Predictions of a model fitted to DFT for materials that may not exist (not simulated directly):

an ML model of the study of adsorption in HSE06 (starting from r2SCAN's structures) predicts that the (100) surface plane of anticotunnite magnesium silicide has a HSE06 ΔE_ads(O) of -1.15 eV.